Estimates for ideal, clean interfaces

- Cu(111)/LaAlO3(10−14) stack: estimated r2SCAN+rVV10 (remark: this method failed a lab check: a work of adhesion's change between two substrates) W_sep 1.1 J/m^2
- Li(110)/Al-terminated Ti2AlN(0001) stack: estimated r2SCAN+rVV10 (remark: this method has passed no lab check, and failed one on pairs that react) W_sep 1.8 J/m^2
- SmRh(111) (Pm-3m)/ZnTe(110) (F-43m): estimated r2SCAN+rVV10 (remark: this method failed a lab check: work of separation) W_sep 1.8 J/m^2
- C2/m TaAs2(20-1) on Fm-3m TiC(100): estimated r2SCAN+rVV10 W_sep 1.4 J/m^2
- In(110) (I4/mmm)/Ni3C(10-14) (R-3c): estimated r2SCAN+rVV10 W_sep 3.1 J/m^2
- SrHg(110) (Pm-3m)/Pt2Si3(0001) (P63/mmc): estimated r2SCAN+rVV10 W_sep 2 J/m^2
- Pt2Si3(0001) (P63/mmc)/Pb(110) (Fm-3m): estimated r2SCAN+rVV10 W_sep 1.6 J/m^2
- ScS(100) (Fm-3m)/C(111) (Fd-3m): estimated r2SCAN+rVV10 (remark: this method failed a lab check: work of separation) W_sep 3.7 J/m^2
- Ta2Ni(110) (I4/mcm)/Cr5B3(101) (I4/mcm): estimated r2SCAN+rVV10 W_sep 5.8 J/m^2
- La(001) on CaWO4(001) (scheelite structure): estimated r2SCAN+rVV10 (remark: this method failed a lab check: a work of adhesion's change between two substrates) W_sep 1.2 J/m^2
- AgMg(110)/Ta2Si(101) stack: estimated r2SCAN+rVV10 (remark: this method has passed no lab check, and failed one on pairs that react) W_sep 2.4 J/m^2
- HfRu(100) (Pm-3m)/Y6WO12(10-11) (R-3): estimated r2SCAN+rVV10 (remark: this method failed a lab check: work of separation) W_sep 2.3 J/m^2
- FePt(001) (P4/mmm)/SrNb4O6(001) (P4/mmm): estimated r2SCAN+rVV10 W_sep 1.7 J/m^2
- P21/c MoO2(10-1) on R-3m Sr3V2O8(0001): estimated r2SCAN+rVV10 (remark: this method failed a lab check: work of separation) W_sep 0.7 J/m^2
- I4/mcm CuAl2(101) on Cmcm InI(010): estimated r2SCAN+rVV10 (remark: this method failed a lab check: work of separation) W_sep 0.7 J/m^2
- Ti5Al2C3(0001) (R-3m)/TlI(010) (Cmcm): estimated r2SCAN+rVV10 (remark: this method failed a lab check: work of separation) W_sep 1.3 J/m^2